{"compound": "SnAlAsS", "space_group": "R3m", "system": "(11-23) face", "method": "ML-r²SCAN+rVV10", "surface energy [J/m2]": 0.64}
{"compound": "Ta(110) coating on Zr-ended Zr2SnC(0001)", "method": "ML-r²SCAN+rVV10", "remark": "this method failed a lab check", "work of separation [J/m²]": 4.32}
{"compound": "magnesium tin arsenide MgSnAs2", "space_group": "I-42d", "system": "Sb on the Sn site", "method": "ML-r²SCAN+rVV10 with HSE06 band edges", "remark": "further charges may be stable", "transition level above valence band (0/-1) [eV]": 1.44}
{"compound": "indium gallium nitride InGaN2", "space_group": "I-42d", "system": "Mg on the Ga site", "method": "ML-HSE", "remark": "further charges may be stable", "transition level above valence band (0/-1) [eV]": 0.06}
{"compound": "SrZn2As2(0001) on BaSnO3(110), lattice match 2", "method": "ML-r²SCAN+rVV10", "remark": "this method failed a lab check", "work of separation [J/m²]": 0.93}
{"compound": "Sr-Tl-Ga compound SrTl2Ga2", "space_group": "Fm-3m", "method": "ML-r²SCAN", "bulk modulus [GPa]": 40.8}
{"compound": "La4DyHg2SbTe11", "space_group": "R-3", "method": "ML-r²SCAN", "electronic permittivity by r2SCAN": 10.8}
{"compound": "CaGa2Si2O8", "space_group": "C2/c", "system": "La on Ca's site, in the growth that favours it most", "method": "ML-r²SCAN with HSE06 band edges", "remark": "further charges may be stable", "formation energy with Fermi level in mid gap [eV]": -0.62}
{"compound": "amorphous Nb0.9Nd0.1O2.4 deposited on GaN", "method": "ML-r²SCAN with hybrid band edges", "remark": "a learned potential made the glass; this method failed a lab check; 4f levels left out", "electron barrier [eV]": 0.89}
{"compound": "magnesium beryllium oxide MgBeO2", "space_group": "I-42d", "method": "ML-r²SCAN+rVV10, without spin-orbit coupling, averaged at 300 K, over all directions", "mean hole mass [mₑ]": 2.33}
{"compound": "film of V5Si3 on CdTe(110)", "method": "ML-r²SCAN", "interface energy [J/m²]": 1.65}
{"compound": "indium gallium selenide InGaSe3", "space_group": "C2/m", "method": "ML-r²SCAN", "electronic permittivity by r2SCAN": 7.49}
{"compound": "monolayer Bi2Se3 on As(01-12)", "method": "ML-r²SCAN+rVV10", "unrelaxed work of separation [J/m²]": 0.33}
{"compound": "bismuth manganese oxide BiMn2O6", "space_group": "P-31m", "system": "(0001) face", "method": "ML-r²SCAN", "surface energy [J/m2]": 0.73}
{"compound": "Rb9Be2Br7Cl6", "space_group": "Cm", "method": "ML-HSE", "estimated band gap [eV]": 5.55}
{"compound": "Co-Au-Zn compound CoAuZn5", "space_group": "P4/mmm", "method": "ML-r²SCAN", "bulk modulus [GPa]": 108}
{"compound": "InxAl1−xN (x = 0.125)/In0.25Al0.1875Ga0.5625N heterojunction, strained to In0.375Al0.5Ga0.125N (10−10)", "method": "ML-HSE06 + spin-orbit coupling", "remark": "this method failed a lab check", "hole barrier from the first layer into the second [eV]": -0.36}
{"compound": "LiTaO2", "space_group": "P63/mmc", "method": "ML-r²SCAN, averaged at 300 K, over all directions", "mean hole mass [mₑ]": 0.72}
{"compound": "scandium hafnium vanadium oxide ScHfVO6", "space_group": "P-31c", "system": "(0001) face, from the bulk band edges", "method": "ML-r²SCAN", "ionization potential [eV]": 8.22}
{"compound": "LiBe4Sb3", "space_group": "I-4m2", "method": "ML-r²SCAN", "shear modulus [GPa]": 42.1}
{"compound": "C20H28Cu3N4O16", "space_group": "P-1", "method": "ML-r²SCAN and r²SCAN+rVV10", "electronic permittivity": 2.92}
{"compound": "V in W at 550 K", "method": "ML-r²SCAN", "free energy of segregation to grain boundaries [eV]": -0.19}
{"compound": "Sr2Ti3O8", "space_group": "P4bm", "method": "ML-r²SCAN", "remark": "without LO-TO splitting", "highest zone-center phonon [cm-1]": 839}
{"compound": "Ba3Ra2Sc5N5O5", "space_group": "Pmmn", "method": "ML-r²SCAN+rVV10", "formation energy [eV/atom]": -2.42}